monoclinic ZnAu2SiTeSe3 (Cm); ML-r²SCAN; isotropic average of the lattice thermal conductivity tensor at 300 K without isotopic disorder (phonon Boltzmann equation, r2SCAN meta-GGA): 0.70 W m⁻¹ K⁻¹
triclinic MnCaP2O7 (P-1), for T = 300 K; ML-r2SCAN+U; phonon thermal conductivity of the isotopically pure crystal: 1.98 W m⁻¹ K⁻¹
MgSnSb2 (I-42d), temperature: 300; ML-r²SCAN; isotropic average of the lattice thermal conductivity tensor at 300 K without isotopic disorder (phonon Boltzmann equation, r2SCAN meta-GGA): 8.4 W m⁻¹ K⁻¹
tetragonal In2Se5 (I4/m), for T = 300 K; ML-r2SCAN+rVV10; phonon thermal conductivity of the isotopically pure crystal: 2.43 W m⁻¹ K⁻¹
orthorhombic In4Ca3SrP8O32 (Cmm2), for T = 300 K; ML-r2SCAN+U; phonon thermal conductivity of the isotopically pure crystal: 1.06 W m⁻¹ K⁻¹
Mg3TiAl2ZnN6 (P-1), temperature: 300; ML-r²SCAN; isotropic average of the lattice thermal conductivity tensor at 300 K without isotopic disorder (phonon Boltzmann equation, r2SCAN meta-GGA): 16.7 W m⁻¹ K⁻¹
LiCaHfF8 (I-4), at 300 K; ML-r2SCAN+U; phonon thermal conductivity of the isotopically pure crystal: 1.60 W m⁻¹ K⁻¹
Ga2CS (I-42d); ML-r²SCAN; isotropic average of the lattice thermal conductivity tensor at 300 K without isotopic disorder (phonon Boltzmann equation, r2SCAN meta-GGA): 30.2 W m⁻¹ K⁻¹
orthorhombic InCdAsTe (Pmn21), temperature: 300; ML-r2SCAN+rVV10; isotropic average of the lattice thermal conductivity tensor at 300 K without isotopic disorder (phonon Boltzmann equation, r2SCAN meta-GGA): 5.1 W m⁻¹ K⁻¹
monoclinic AmTl2P2S7 (C2/m); ML-r²SCAN; isotropic average of the lattice thermal conductivity tensor at 300 K without isotopic disorder (phonon Boltzmann equation, r2SCAN meta-GGA): 0.49 W m⁻¹ K⁻¹
triclinic HgMg2Se3 (P1); ML-r2SCAN+rVV10; isotropic average of the lattice thermal conductivity tensor at 300 K without isotopic disorder (phonon Boltzmann equation, r2SCAN meta-GGA): 1.22 W m⁻¹ K⁻¹
rhombohedral Cu3Ga5Zn2N4O6 (R-3m); ML-r²SCAN; isotropic average of the lattice thermal conductivity tensor at 300 K without isotopic disorder (phonon Boltzmann equation, r2SCAN meta-GGA): 12.2 W m⁻¹ K⁻¹
orthorhombic CuGd2KS4 (Cmcm), temperature: 300; ML-r²SCAN; isotropic average of the lattice thermal conductivity tensor at 300 K without isotopic disorder (phonon Boltzmann equation, r2SCAN meta-GGA): 2.83 W m⁻¹ K⁻¹
tetragonal BiSc2RbTe3Se4 (P4/nbm); ML-r2SCAN+rVV10; isotropic average of the lattice thermal conductivity tensor at 300 K without isotopic disorder (phonon Boltzmann equation, r2SCAN meta-GGA): 1.09 W m⁻¹ K⁻¹
BeGa2GeP4 (I-42m), temperature: 300; ML-r2SCAN+rVV10; isotropic average of the lattice thermal conductivity tensor at 300 K without isotopic disorder (phonon Boltzmann equation, r2SCAN meta-GGA): 64 W m⁻¹ K⁻¹
orthorhombic NiSO4 (Pnma), for T = 300 K; ML-r2SCAN+U; phonon thermal conductivity of the isotopically pure crystal: 4.3 W m⁻¹ K⁻¹
orthorhombic TiMg2O4 (Pnma), for T = 300 K; ML-r²SCAN; phonon thermal conductivity of the isotopically pure crystal: 9.2 W m⁻¹ K⁻¹
tetragonal CdTh2P2O2 (P-4m2), temperature: 300; ML-r²SCAN; isotropic average of the lattice thermal conductivity tensor at 300 K without isotopic disorder (phonon Boltzmann equation, r2SCAN meta-GGA): 7.3 W m⁻¹ K⁻¹
orthorhombic ZrZnCs2S4 (Fddd), for T = 300 K; ML-r2SCAN+rVV10; phonon thermal conductivity of the isotopically pure crystal: 0.73 W m⁻¹ K⁻¹
GaCrS3 (Pnma), at 300 K; ML-r²SCAN; phonon thermal conductivity of the isotopically pure crystal: 18.9 W m⁻¹ K⁻¹
Ag2Mg(CO3)2 (P21), at 300 K; ML-r²SCAN; phonon thermal conductivity of the isotopically pure crystal: 1.14 W m⁻¹ K⁻¹
tetragonal NbZn4Li3S8 (P-4); ML-r²SCAN; isotropic average of the lattice thermal conductivity tensor at 300 K without isotopic disorder (phonon Boltzmann equation, r2SCAN meta-GGA): 6.1 W m⁻¹ K⁻¹
hexagonal GaCd4CrBeS8 (P63mc), for T = 300 K; ML-r²SCAN; phonon thermal conductivity of the isotopically pure crystal: 5.0 W m⁻¹ K⁻¹
In(SeO3)Cl (P212121), at 300 K; ML-r²SCAN; phonon thermal conductivity of the isotopically pure crystal: 2.02 W m⁻¹ K⁻¹
B12Te3MoO24 (R-3), at 300 K; ML-r2SCAN+U; phonon thermal conductivity of the isotopically pure crystal: 3.7 W m⁻¹ K⁻¹
triclinic Ag3GaCr2Mg3F18 (P-1), for T = 300 K; ML-r2SCAN+U; phonon thermal conductivity of the isotopically pure crystal: 1.39 W m⁻¹ K⁻¹
monoclinic SiTe2Cl (C2/m), for T = 300 K; ML-r2SCAN+rVV10; phonon thermal conductivity of the isotopically pure crystal: 1.36 W m⁻¹ K⁻¹
Ca2Al2SnV6O18(OH)2·2H2O (P21/c); ML-r²SCAN; isotropic average of the lattice thermal conductivity tensor at 300 K without isotopic disorder (phonon Boltzmann equation, r2SCAN meta-GGA): 2.97 W m⁻¹ K⁻¹
tetragonal MgSiP2 (I-42d), for T = 300 K; ML-r²SCAN; phonon thermal conductivity of the isotopically pure crystal: 26.4 W m⁻¹ K⁻¹
monoclinic TiYLaO5 (P21/m), temperature: 300; ML-r²SCAN; isotropic average of the lattice thermal conductivity tensor at 300 K without isotopic disorder (phonon Boltzmann equation, r2SCAN meta-GGA): 4.0 W m⁻¹ K⁻¹
monoclinic Y3Ca2As3TeS (Cm), temperature: 300; ML-r²SCAN; isotropic average of the lattice thermal conductivity tensor at 300 K without isotopic disorder (phonon Boltzmann equation, r2SCAN meta-GGA): 5.0 W m⁻¹ K⁻¹
monoclinic HfBa3Si2Se7S5 (P2/c), for T = 300 K; ML-r2SCAN+rVV10; phonon thermal conductivity of the isotopically pure crystal: 0.62 W m⁻¹ K⁻¹